Estimates, from a fitted model

RT ML-estimated second-order elastic constant C12 of Re0.19Ru0.81: 201 gigapascals